Predictions of a model fitted to DFT for materials that may not exist (not first-principles results):

Compound	Symmetry	Case	Method	Remark	Result
Na(110) on SnO2(101) (rutile structure)	-	-	ML-r2SCAN+rVV10 with HSE06 band edges	-	Schottky barrier to the conduction band -0.51 eV
O<sub>6</sub>ScSr<sub>2</sub>Zr	Pbam, #55	-	ML-HSE06	-	estimated VBM–CBM gap 0.00 eV
CuAu(101) deposited on TiO2-terminated SrTiO<sub>3</sub>(001)	-	-	ML-r2SCAN+rVV10	this method failed a lab check	interfacial work of separation 1.01 J/m^2
ThRh2As	Pnma	(011) surface	ML-r2SCAN+rVV10	-	work function Φ 3.18 eV
F<sub>6</sub>S<sub>4</sub>Si	C2/m, #12	-	ML-r2SCAN, quasi-harmonic to first order	-	r2SCAN-calculated average linear thermal expansivity at T = 300 K 28.2 ×10⁻⁶ K⁻¹
amorphous SiO<sub>2</sub>/HfO<sub>2</sub> with a mixed-oxide dipole layer (50% Sm, 50% Sc, 3.6×10¹⁴ cations/cm²)	-	-	ML-r2SCAN	a learned potential made the glass; this method failed a lab check; the HfO2 is largely crystalline	ΔV<sub>th</sub> -0.330 V
Mo<sub>2</sub>S<sub>3</sub>/AlGaSb<sub>2</sub>(001) Schottky junction	-	-	ML-r2SCAN with HSE06 band edges	this method failed a lab check	Schottky barrier to the conduction band 0.59 eV
K<sub>11</sub>O<sub>3</sub>Rb	Pmn2<sub>1</sub>, #31	-	ML-r2SCAN+rVV10	-	shear modulus 3.60 GPa